ML estimates for known or invented materials

Compound & Symmetry & Case & Theory & Remark & Result \\
\hline
Ta$_{10}$H$_8$TcN$_{14}$ & #15 & - & ML-r2SCAN+rVV10 & - & bulk modulus 227 GPa \\
PrIr₃Al₂(101̄1) & P6/mmm, No. 191 & - & ML-RPBE & - & adsorption energy of N by RPBE -0.50 eV \\
film of Co$_2$Si (001) on Ga$_4$GeO$_8$ (20$\bar{1}$) & - & - & ML-r2SCAN+rVV10 & this method failed a lab check & work of separation 1.01 J/m² \\
KBa$_2$PO & #62 & - & ML-HSE & - & estimated band gap 1.60 eV \\
(101)-oriented V$_3$Ru$_2$ surface & #139 & - & an ML model of the study of adsorption in HSE06 (starting from r2SCAN's structures) & - & adsorption energy of OH by HSE06 -1.84 eV \\
S-As-Se-Te glass (29 at.% As, 20 at.% Se and 13 at.% Te, balance S) & - & - & an ML model of a learned potential & - & density 3.76 g/cm³ \\
film of Pt (001) on MgTiO$_3$ (10$\bar{1}$4) (ilmenite type) & - & - & ML-r2SCAN+rVV10 with HSE06 band edges & - & electron barrier 1.87 eV \\
Ca14Ga3Sn3C4 & P21/c & - & ML-HSE & - & estimated band gap 0.00 eV \\
ZrMn$_2$Co$_2$Si$_2$ & #69 & - & ML-r²SCAN & - & bulk modulus 150 GPa \\
(111)-oriented In$_3$ScO$_6$ surface & #206 & - & an ML model of the study of adsorption in HSE06 (starting from r2SCAN's structures) & - & adsorption energy of F by HSE06 1.02 eV \\
Cu2CdSnSe3S & Cm & Na on Cd's site, in the growth that favours it most & ML-r2SCAN with HSE06 band edges & further charges may be stable & formation energy with Fermi level in mid gap 0.63 eV \\
Fe$_3$Se$_6$O$_{20}$ & #20 & - & ML-r2SCAN+U & - & mean electron mass 12.5 electron masses \\